Surrogate-model predictions

{"compound": "tetragonal NdSF(001) on top of monoclinic ZrSe₃(001)", "method": "surrogate r2SCAN+rVV10", "work of interfacial separation [J/m²]": 0.33}